Estimates for ideal, clean interfaces

## TaTe2 (20-1)/NdHg (111)
surrogate r²SCAN+rVV10 results
separation work: 1.46 J/m2

## La(111) on TaN(10−11) (ε-TaN structure)
surrogate r²SCAN+rVV10 results
remark: this method has passed no lab check, and failed one on pairs that react
ideal work of separation (W_sep): 2.97 J/m2

## AgScO2 (0001)/Ge4As2Te7 (0001)
surrogate r²SCAN+rVV10 results
separation work: 1.08 J/m2

## P6/mmm NbB2(10-11) on Fd-3m Si(110)
surrogate r²SCAN+rVV10 results
remark: this method failed a lab check: work of separation
separation work: 2.4 J/m2

## Mg (0001) coating on InTaO4 (−111)
surrogate r²SCAN+rVV10 results
remark: this method failed a lab check: a work of adhesion's change between two substrates
ideal work of separation (W_sep): 1.73 J/m2

## PtSi (101)/Ti2GaN (0001)
surrogate r²SCAN+rVV10 results
separation work: 4.6 J/m2

## Pm-3m YMg(110) on Pa-3 PdSb2(110)
surrogate r²SCAN+rVV10 results
separation work: 2.7 J/m2

## Nb3Sn (111)/MgBr2 (0001)
surrogate r²SCAN+rVV10 results
remark: this method failed a lab check: work of separation
separation work: 0.44 J/m2

## trigonal La2O3 (0001)/SrSb2O6 (10-11)
surrogate r²SCAN+rVV10 results
separation work: 1.53 J/m2

## SrRuO3 (010)/Cs2Se3 (010)
surrogate r²SCAN+rVV10 results
remark: this method failed a lab check: work of separation
separation work: 1.03 J/m2

## TiAl (101) coating on MoO2 (100)
surrogate r²SCAN+rVV10 results
remark: this method has passed no lab check, and failed one on pairs that react
ideal work of separation (W_sep): 2.8 J/m2

## YbHg (110)/cubic ZnS (100)
surrogate r²SCAN+rVV10 results
remark: this method failed a lab check: work of separation
separation work: 1.69 J/m2

## Ta2N (10-10)/Sr2NI (10-14)
surrogate r²SCAN+rVV10 results
remark: this method failed a lab check: work of separation
separation work: 1.52 J/m2

## Si2CN4 (100)/Na2Se (111)
surrogate r²SCAN+rVV10 results
separation work: 0.63 J/m2

## I4/mmm Y2BiO2(001) on P212121 ZnO2H2(001)
surrogate r²SCAN+rVV10 results
remark: this method failed a lab check: work of separation
separation work: 2.01 J/m2

## Cmcm ZrSi2(021) on P63/mmc RhTe(10-10)
surrogate r²SCAN+rVV10 results
separation work: 1.83 J/m2

## cubic CdSe (100)/HfS2 (0001)
surrogate r²SCAN+rVV10 results
separation work: 0.27 J/m2

## ScSb (100)/YB6 (111)
surrogate r²SCAN+rVV10 results
separation work: 1.08 J/m2

## Pd (110)/BaMgF4 (010)
surrogate r²SCAN+rVV10 results
remark: this method failed a lab check: work of separation
separation work: 0.54 J/m2

## V2O5 (001)/SrMg2N2 (0001)
surrogate r²SCAN+rVV10 results
separation work: 1.3 J/m2

## Nb (111)/CaMg2Sb2 (0001)
surrogate r²SCAN+rVV10 results
remark: this method failed a lab check: work of separation
separation work: 2.52 J/m2

## Mn2Au (001)/VRh3 (100)
surrogate r²SCAN+rVV10 results
separation work: 4.22 J/m2

## PrHg (100)/Ba2CaWO6 (001)
surrogate r²SCAN+rVV10 results
remark: this method failed a lab check: work of separation
separation work: 1.91 J/m2

## W (110) coating on Sc-ended ScB2 (11−21)
surrogate r²SCAN+rVV10 results
remark: this method has passed no lab check, and failed one on pairs that react
ideal work of separation (W_sep): 2.86 J/m2